Rough figures, taken from calculations and perturbed at random.

Approximate DFT-r2SCAN puts the impurity-vacancy binding energy (positive for attraction) for Ta migration by the vacancy mechanism in Mo (Im-3m, bcc, on Mo's site, paired with a vacancy of Mo) at about -0.01 eV.
The approximate DFT-r2SCAN number for the impurity-vacancy binding energy (positive for attraction) of vacancy-mediated Nb diffusion on the W sublattice in bcc wolfram is 0.11 eV.
Turning to vacancy-mediated Mo diffusion on the Ni sublattice in fcc nickel, the approximate DFT-r2SCAN impurity-vacancy binding energy (positive for attraction) amounts to 0.09 eV.
The predicted impurity-vacancy binding energy (positive for attraction) for Au migration by the vacancy mechanism in Pt (Fm-3m, fcc, on Pt's site, paired with a vacancy of Pt), using approximate DFT-r2SCAN, is 0.0 eV.
The approximate DFT-r2SCAN functional places the impurity-vacancy binding energy (positive for attraction) for vacancy-mediated Ti diffusion on the Ag sublattice in fcc metallic silver at -0.02 eV.
Approximate DFT-r2SCAN impurity-vacancy binding energy (positive for attraction) for vacancy-mediated Si diffusion on the Ti sublattice in hcp titanium: about 0.11 eV.
For vacancy-mediated Ge diffusion on the Nb sublattice in bcc columbium, the impurity-vacancy binding energy (positive for attraction) expected from approximate DFT-r2SCAN is 0.5 eV.
Method: approximate DFT-r2SCAN; property: impurity-vacancy binding energy (positive for attraction); structure: Si migration by the vacancy mechanism in Rh (Fm-3m, fcc, on Rh's site, paired with a vacancy of Rh); value: 0.1 eV.
Result for Mg migration by the vacancy mechanism in Pt (Fm-3m, fcc, on Pt's site, paired with a vacancy of Pt), approximate DFT-r2SCAN level, impurity-vacancy binding energy (positive for attraction): -0.03 eV.
For Zn migration by the vacancy mechanism in Al (Fm-3m, fcc, on Al's site, paired with a vacancy of Al), we find the approximate DFT-r2SCAN impurity-vacancy binding energy (positive for attraction) to be 0.08 eV.
The approximate DFT-r2SCAN prediction for the impurity-vacancy binding energy (positive for attraction) of vacancy-mediated Co diffusion on the Ru sublattice in hcp elemental ruthenium is 0.05 eV.
The impurity-vacancy binding energy (positive for attraction) for vacancy-mediated vanadium diffusion on the Al sublattice in fcc aluminium, according to approximate DFT-r2SCAN, is 0.1 eV.
